Estimates, from a fitted model

Columns: ML-estimated thermal conductivity [W/(m K)]; ML-estimated temperature of fusion [K]; ML-estimated formation enthalpy [eV per atom]; ML-estimated atomic volume Ω [Å³]
AgEu₀.₇₅Bi₀.₂₅Se₂ [#225] 0.60 1281 -1.06 24.9
K₃InAs₂ 1.27 991 -0.56 33.2
Fe₃Ni₃Bi₈I₄O₁₆ 1.30 1239 -1.19 17.43
La₀.₉₅Ce₀.₀₅NiSn 3.47 1444 -0.68 22.9
Cd₄SSe₇ 1.05 952 -0.45 24.2
CrSi₂HO₆ 5.1 1562 -2.62 10.34
CuCo₀.₁₁Sn₁.₈₉S₄ [#227] 1.32 1060 -0.49 20.9
Rb₄SrGe₃S₉ 0.68 1030 -1.18 28.5
YbMn₂Bi₂ 2.92 1157 -0.36 28.0
SrS₂O₃ 2.14 982 -2.03 16.37
TiSiO4 [I41/amd] 8.1 1796 -3.20 9.97
Tb₃S₄ 2.70 2129 -2.35 21.3
Er₀.₁₉InSbSi₀.₈₁ 7.9 847 -0.17 26.9
Ta₂NiSe₆ 4.27 1509 -0.72 21.3
SnSbBr 2.04 647 -0.44 31.5
BiFe0.05Mn0.95O3 2.15 1440 -1.66 12.43
RbSr2F5 2.01 1411 -3.86 18.72
Fe₀.₈Co₀.₂CuO₂ 5.3 1458 -1.30 11.17
CsZn2F5 1.63 1029 -2.77 15.69
Cd₀.₂₁Sr₀.₇₉F₂ 2.22 1529 -3.82 15.26
TlInH₂O₃ 1.38 805 -1.21 12.82
Sm3Fe5O12 4.81 1825 -2.56 12.23
GaAgBO₄ [#37] 4.10 1249 -1.86 11.68
SmSbRh 7.4 1822 -1.05 21.6
AgAs₂ [#14] 2.52 884 0.00 21.0
KAlSbO₄F [#12] 3.23 1646 -2.56 13.38
Ca₁.₀₀₈Mg₀.₉₈₄Fe₀.₀₀₄₇Ga₀.₀₀₀₃Co₀.₀₀₃C₂O₆ 5.6 1322 -2.39 10.58
MnGeB₂O₆ 7.6 1377 -2.37 9.28
Al₂InSb₃ 7.3 1012 -0.22 30.5
Zn₀.₈Fe₀.₂Te [#216] 3.88 1279 -0.47 27.9
In₅SbP₄ 9.1 1122 -0.29 27.0
LiH4O2Cl [P21/c] 1.65 490 -1.31 10.85